Estimates, from a fitted model

Columns: ML-estimated enthalpy of formation [eV per atom]; ML-estimated bulk modulus [gigapascals]; ML-estimated Debye temperature [K]; ML-estimated thermal conductivity [W/(m K)]; ML-estimated atomic volume [Å³]
OsCd3 0.19, 100, 228, 12.0, 19.13
GePS -0.31, 22, 251, 5.7, 22.6
AlBr3F24K6 -2.11, 16, 219, 0.78, 15.93
Rb14As2PtSe13 -1.10, 16, 142, 0.56, 36.0
K2WS4 -1.05, 16, 168, 1.31, 28.1
MgCu5 -0.07, 110, 328, 190, 12.96
Tl6Ag3PS6 -0.29, 27, 127, 0.299, 25.2
Pb0.91Sn0.09Te -0.36, 41, 173, 1.64, 33.0
MnI4 (#205) -0.43, 14, 121, 0.87, 38.8
HfAl0.6Zn2.4 -0.35, 110, 326, 29.4, 16.35
Pr2Ti2O7 (praseodymium titanate) -3.62, 170, 500, 1.76, 12.41
SbAu -0.05, 68, 151, 27.0, 23.3
PtGa3 -0.47, 120, 279, 15.0, 16.81
YbNaCs2Cl6 -2.46, 22, 185, 0.98, 30.3
MoSn -0.01, 140, 340, 9.3, 18.91
ScSe2 -1.54, 55, 269, 2.59, 22.7
La5BrO7 -3.69, 100, 340, 2.65, 18.28
Ni3Nb2La2B10O26 -2.71, 150, 579, 3.27, 10.03
Nb3N2 -1.03, 280, 510, 26.5, 12.33
GaCl (gallium monochloride) -0.92, 18, 192, 1.26, 25.6
HfAl2.5Zn0.5 -0.43, 110, 431, 37.3, 16.93
Er3Sb5O12 -2.43, 65, 302, 2.06, 16.01
MnGeC2 0.24, 110, 455, 19.2, 11.75
Ti3Gd4O12 -3.65, 180, 493, 2.05, 11.92